Estimates, from a fitted model

For each compound: ML-estimated E_g [electron volts]; ML-estimated volume per atom [Å³]; ML-estimated static relative permittivity; ML-estimated formation enthalpy [eV/atom]
H3NdB2O6: 6.4 9.5 8.9 -2.40
CeInCuS3: 1.6 22 17.3 -1.32
RbHoHgS3: 3.1 26 13.1 -1.48
Bi2Se2.8S0.2: 0.51 28 92 -0.29
Ca0.92Ni0.08TeO4: 3.5 13.4 10.0 -1.99
Sc2MnGe2S6Te: 1.5 22 14.3 -1.17
RuCu(LaO3)2: 0.48 12.4 24.0 -2.47
Nb3O14Pr3Zn2: 3.6 12.9 27.8 -3.06